Estimates, from a fitted model

Columns: ML-estimated θ_D [K]; ML-estimated incompressibility [GPa]; ML-estimated total thermal conductivity [W/(cm K)]
Cu3.3Sn0.99Si0.01 | 299 120 0.75
CePt0.6808Cu0.0592Bi1.76 | 182 79 0.0191
Si5B2Pt3 | 388 200 0.153
Nb3Ni0.0736Sn0.8464 | 248 170 0.086
MnAlPd2 | 275 140 0.397
LaGe3Ni | 305 100 0.243
Sr2MnNi2P2O2 | 305 80 0.0500
HfAg3SI5 | 112 20 0.00281
Co1.2Fe0.8CrGa | 414 180 0.057
HoCo3.2Al1.8 | 422 140 0.222
SrHg2Te3 | 141 33 0.00491
MgPtSb (F-43m, No. 216) | 259 110 0.477
LuCr4P2 | 446 140 0.0469
CdFeSn (F-43m, No. 216) | 242 76 0.092
TbCuAu | 223 100 0.321
V2Ge0.7As0.3C | 542 200 0.185